Estimates, from a fitted model

Columns: ML-estimated fundamental band gap [electron-volts]; ML-estimated Debye temperature [K]; ML-estimated shear modulus G [gigapascals]
DyBr0.53Cl0.47O is 5.51 256 30.5
Sr(YSe2)2 (I-42d) is 2.26 248 29.0
Sr3Ge0.2Si0.8Sb2Se8 is 1.30 196 16.5
Sc0.65Al0.35N is 2.58 799 136
TbS3 is 2.02 270 31.6
Mn4As2Br3 is 2.16 190 14.8
Gd4Ni6Ru4PtO22 is 1.13 403 63
V(BiO3)2 is 1.99 288 38.8
Sr2Ni0.51Zn0.49TeO6 is 3.81 391 50
Sr2Ba(BO3)2 is 5.83 316 26.8
Cs3Sm0.96Tm0.04Se3O12 is 4.81 219 14.0
FeMnO4 is 0.88 583 81
YZn2.7Cd0.3P3 is 0.90 359 45.2
Na2ZnBiSBr5 is 2.44 160 9.5
MgSiSbP is 1.67 312 28.0
NaEr2I7 is 3.80 114 6.9